compound & symmetry & system & method & result \\
\hline
monoclinic Sn$_5$Au$_2$Pt$_3$Ti$_3$Sc$_2$ & C2 & (10$\bar{2}$) surface & ML-DFT-r2SCAN & surface energy per unit area 1.58 J m⁻² \\
triclinic W$_2$CoInAlO$_{10}$ & P$\bar{1}$ & - & ML-r2SCAN+U & electron effective mass m* 4.4 m_0 \\